- Sc₂CrIr₂S₂ in Fd3̄m: ML-r2SCAN vl 5.18 km/s
- Ba₂SeS in Pmmn: ML-r²SCAN+rVV10 vl 4.04 km/s